Estimates from a network trained on simulations for known or invented materials

Compound & Space group & System & Functional & Remark & Result \\
\hline
trigonal Sb$_2$Te(0001)/tetragonal LaCuOSe(102) interface & - & - & ML-r²SCAN+rVV10 with HSE06 band edges & this method failed a lab check & n-type Schottky barrier height 2.05 eV \\
V$_3$Y on amorphous ZrO$_2$ & - & - & ML-r²SCAN & a learned potential made the glass; this method failed a lab check & eWF 3.59 eV \\
Mg3ZnSc5O10(PO4) & Pmn21 & - & ML-r²SCAN+rVV10 & - & bulk modulus B$_0$ 148 GPa \\
Ag$_6$SnMg & Fm$\bar{3}$m, cubic & - & ML-r²SCAN & - & bulk modulus B$_0$ 89 GPa \\
Mn$_3$W on amorphous Al$_2$O$_3$ & - & - & ML-r²SCAN & a learned potential made the glass & rigid work of separation 2.32 J/m^2 \\
RuMnRaO$_6$ & P312, trigonal & neutral missing Ru atom, Ru-rich limit & ML-r²SCAN+U & - & E$_f$ 7.32 eV \\
ZnLa$_4$Sb$_2$ & I$\bar{4}$2d, tetragonal & - & ML-r²SCAN+rVV10 & - & plasma frequency 1.40 eV \\
Sn$_2$In$_4$ZnCuSb$_8$ (30$\bar{2}$) surface & C2, monoclinic & - & ML-r²SCAN+rVV10 & - & surface energy σ 0.62 J/m^2 \\
MoNbCuTe$_4$ & Pbcm, orthorhombic & temperature: 300 & ML-r²SCAN & - & isotopically pure average lattice thermal conductivity at room temperature (r2SCAN, BTE) 7.9 W/(m·K) \\
NdBe2BN3H & P-62c & - & ML-r²SCAN & without LO-TO splitting & highest phonon wavenumber at q = 0 (without LO–TO splitting) 1970 cm⁻¹ \\
GaP/GaP$_{0.9375}$As$_{0.0625}$ (substrate: In$_{0.0625}$Ga$_{0.9375}$P(001)) & - & - & ML-HSE06+SOC & this method failed a lab check & conduction band step from the first layer to the second layer 0.02 eV \\
Au$_6$Mg$_5$Ge & Cmmm, orthorhombic & - & ML-r²SCAN & - & plasma frequency 6.20 eV \\
Y$_3$Se$_2$Zn$_9$ & Immm, orthorhombic & - & ML-r²SCAN & - & bulk modulus B$_0$ 80 GPa \\
InP(110) with a Be overlayer & - & - & ML-r²SCAN & - & interfacial energy per unit area (γ$_{int}$) 1.61 J/m^2 \\
HfGe$_2$O$_6$ & P$\bar{3}$1m, trigonal & - & ML-r²SCAN & - & effective mass of a hole (m*$_h$) 2.49 m₀ \\
Hf6Ti5Si2Sn2 & P-1 & - & ML-r²SCAN & - & bulk modulus B$_0$ 126 GPa \\